ML-r2SCAN predicts that the alumina/crystalline Hf3Ta interface (remark: a learned potential made the glass; this method failed a lab check) has an EWF of 3.7 eV.
ML-r2SCAN gives the alumina/AlMo interface (remark: a learned potential made the glass; this method failed a lab check) an EWF of 3.8 eV.
ML-r2SCAN predicts that the hafnium silicate/Ti3Be interface (remark: a learned potential made the glass; this method failed a lab check) has an EWF of 3.9 eV.
ML-r2SCAN gives the zirconia/Ba3Zr interface (remark: a learned potential made the glass; this method failed a lab check) an EWF of 3.5 eV.
ML-r2SCAN predicts that the zirconia/crystalline Ta3V interface (remark: a learned potential made the glass; this method failed a lab check) has an EWF of 3.7 eV.
ML-r2SCAN gives largely disordered Au3Tc on amorphous ZrO2 with 4.5 O/nm² between them (remark: a learned potential made the glass; this method failed a lab check) an EWF of 5.5 eV.
ML-r2SCAN predicts that the hafnium oxide/Mo3La interface, with 2 O/nm² at the interface (remark: a learned potential made the glass; this method failed a lab check) has an EWF of 3.4 eV.
ML-r2SCAN gives the hafnium oxide/tantalum trialuminide interface, with 7 O/nm² at the interface (remark: a learned potential made the glass; this method failed a lab check) an EWF of 3.5 eV.
ML-r2SCAN predicts that the alumina/largely disordered Ca3Mo interface, with 7 O/nm² at the interface (remark: a learned potential made the glass; this method failed a lab check) has an EWF of 3.1 eV.
ML-r2SCAN gives the hafnium silicate/AuLa interface, with 4.5 O/nm² at the interface (remark: a learned potential made the glass; this method failed a lab check) an EWF of 3.9 eV.
ML-r2SCAN predicts that the zirconia/NiBa interface (remark: a learned potential made the glass; this method failed a lab check) has an EWF of 3.6 eV.
ML-r2SCAN gives Bi3Au on amorphous ZrO2 (remark: a learned potential made the glass; this method failed a lab check) an EWF of 4.3 eV.
ML-r2SCAN gives Ru3Lu on amorphous SiO2 (remark: a learned potential made the glass; this method failed a lab check) an EWF of 3.7 eV.
ML-r2SCAN gives the silica/W3Sc interface (remark: a learned potential made the glass; this method failed a lab check) an EWF of 3.6 eV.
ML-r2SCAN predicts that the zirconia/largely disordered AlBa interface (remark: a learned potential made the glass; this method failed a lab check) has an EWF of 3.5 eV.
ML-r2SCAN predicts that the hafnium oxide/Pb3Ru interface (remark: a learned potential made the glass; this method failed a lab check) has an EWF of 4.1 eV.